* Pb15CrS32 (C2): ML-DFT-HSE06 predicted energy band gap 0.60 eV